Estimated by a model fitted to DFT

Task: estimate the ML-predicted r2SCAN+rVV10 result for tetragonal Zr$_3$Te (101)/body-centered tetragonal In (101).
Answer: work of separation 2.03 J/m²

Q: What does ML-predicted r2SCAN+rVV10 give for cubic LaTe (100)/cubic C (111) (remark: this method failed a lab check: work of separation)?
A: The work of separation is 3.27 J/m².

Task: estimate the ML-predicted r2SCAN+rVV10 result for P-421c Pd4Se(100) on P-4m2 AlInP2(100) [zincblende (110)] (remark: this method failed a lab check: work of separation).
Answer: work of separation 2.81 J/m²

Task: estimate the ML-predicted r2SCAN+rVV10 result for orthorhombic Ag$_2$BaSnS$_4$ (001)/cubic SrCl$_2$ (110).
Answer: work of separation 0.52 J/m²

Q: What does ML-predicted r2SCAN+rVV10 give for a Co (0001)/MgCO$_3$ (10$\bar{1}$4) stack (remark: this method failed a lab check: a work of adhesion's change between two substrates)?
A: The work of separation is 0.52 J/m².

Task: estimate the ML-predicted r2SCAN+rVV10 result for a Ga (010)/HfGeO$_4$ (001) stack (remark: this method failed a lab check: a work of adhesion's change between two substrates).
Answer: work of separation 0.71 J/m²

Task: estimate the ML-predicted r2SCAN+rVV10 result for β-Mo$_2$N (001)/fcc Rh (111).
Answer: work of separation 4.19 J/m²

Q: What does ML-predicted r2SCAN+rVV10 give for P6422 TaSi2(0001) on Fm-3m SrF2(110) (remark: this method failed a lab check: work of separation)?
A: The work of separation is 0.97 J/m².

Q: What does ML-predicted r2SCAN+rVV10 give for Fmmm Cs2P3(001) on F-43m BAs(110)?
A: The work of separation is 0.3 J/m².

Q: What does ML-predicted r2SCAN+rVV10 give for a Sc (0001)/Mo$_2$N (100) stack (remark: this method has passed no lab check, and failed one on pairs that react)?
A: The work of separation is 3.89 J/m².

Q: What does ML-predicted r2SCAN+rVV10 give for Au(001) on BaF2(111) (fluorite structure) (remark: this method failed a lab check: a work of adhesion's change between two substrates)?
A: The work of separation is 0.49 J/m².

Q: What does ML-predicted r2SCAN+rVV10 give for I4/mmm Hf3Te2(001) on Pnma PdGe(011)?
A: The work of separation is 0.64 J/m².

Task: estimate the ML-predicted r2SCAN+rVV10 result for orthorhombic Zr$_3$AlN (001)/β-WP$_2$ (021).
Answer: work of separation 3 J/m²

Q: What does ML-predicted r2SCAN+rVV10 give for orthorhombic NiGe (001)/cubic TmMg (110)?
A: The work of separation is 2.99 J/m².

Q: What does ML-predicted r2SCAN+rVV10 give for P63/mcm Nb5N6(0001) on Pmmn TaNi3(010)?
A: The work of separation is 3.38 J/m².

Q: What does ML-predicted r2SCAN+rVV10 give for CuAu(101) on Ti-ended Ti2GaC(0001) (211 MAX structure) (remark: this method has passed no lab check, and failed one on pairs that react)?
A: The work of separation is 4.08 J/m².

Q: What does ML-predicted r2SCAN+rVV10 give for cubic HoTe (100)/cubic Nb$_3$Pt (110)?
A: The work of separation is 2.39 J/m².

Q: What does ML-predicted r2SCAN+rVV10 give for cubic V$_3$Sb (100)/fcc Au (110)?
A: The work of separation is 3.14 J/m².

Task: estimate the ML-predicted r2SCAN+rVV10 result for a Re (0001)/MoO$_2$ (100) stack (remark: this method has passed no lab check, and failed one on pairs that react).
Answer: work of separation 2.13 J/m²

Task: estimate the ML-predicted r2SCAN+rVV10 result for WC-type ZrTe (11$\bar{2}$0)/cubic LaSn$_3$ (100).
Answer: work of separation 1.22 J/m²

Q: What does ML-predicted r2SCAN+rVV10 give for orthorhombic YGe (001)/orthorhombic ThS$_2$ (001) (remark: this method failed a lab check: work of separation)?
A: The work of separation is 1.3 J/m².

Task: estimate the ML-predicted r2SCAN+rVV10 result for trigonal Ta$_2$C (0001)/trigonal IrGe$_4$ (0001).
Answer: work of separation 4.25 J/m²

Task: estimate the ML-predicted r2SCAN+rVV10 result for I-42d SiO2(101) on P3121 GaPO4(0001).
Answer: work of separation 2.92 J/m²

Task: estimate the ML-predicted r2SCAN+rVV10 result for P4/mbm Ta3B2(100) on Pnnm NiSb2(010).
Answer: work of separation 2.89 J/m²

Task: estimate the ML-predicted r2SCAN+rVV10 result for orthorhombic PbCl$_2$ (100)/cubic RuSi (100).
Answer: work of separation 0.86 J/m²

Task: estimate the ML-predicted r2SCAN+rVV10 result for Pbcn FeAl3Si2(001) on P63/mmc Er(0001).
Answer: work of separation 3.23 J/m²

Q: What does ML-predicted r2SCAN+rVV10 give for cubic HfC (100)/tetragonal InBi (001)?
A: The work of separation is 0.71 J/m².

Task: estimate the ML-predicted r2SCAN+rVV10 result for a Ca (001)/MgF$_2$ (100) stack (remark: this method failed a lab check: a work of adhesion's change between two substrates).
Answer: work of separation 0.51 J/m²

Task: estimate the ML-predicted r2SCAN+rVV10 result for I4/mmm Ba2SnO4(001) on P42/mnm GeO2(100).
Answer: work of separation 0.4 J/m²

Q: What does ML-predicted r2SCAN+rVV10 give for trigonal Er$_2$O$_2$Se (01$\bar{1}$1)/trigonal MgCl$_2$ (0001)?
A: The work of separation is 0.23 J/m².

Task: estimate the ML-predicted r2SCAN+rVV10 result for Fm-3m YB12(111) on I4/mcm CoSn2(100).
Answer: work of separation 2.26 J/m²

Q: What does ML-predicted r2SCAN+rVV10 give for cubic ZnSe (100)/cubic BaTe (100)?
A: The work of separation is 0.57 J/m².